Within ML-r²SCAN on a learned potential's paths, tellurium diffusion via vacancies in zincblende ZnTe (ion charge: -2, path: the easiest) is found to have a migration barrier of 1.83 eV.

Palladium diffusion via vacancies in Zn2Bi3P10Pd24Rh16 (P3m1) (path: the easiest) was studied in ML-r²SCAN on a learned potential's paths, where its migration barrier equals 1.01 eV.